Rough figures, taken from calculations and perturbed at random

According to approximate HSE06 hybrid DFT, the Ga$_\text{Al}$-O$_\text{i}$ associate in corundum (Al$_{2}$O$_{3}$) has a (0/2-) defect level above the top of the valence band of 4.46 eV. At the approximate HSE06 hybrid DFT level, the Ba$_\text{Hf}$-Ca$_\text{Hf}$ associate in baddeleyite-type HfO$_{2}$ (remark: the host may rearrange around Ba_Hf–Ca_Hf(-2)) shows a (2-/4-) defect level above the top of the valence band of 3.32 eV.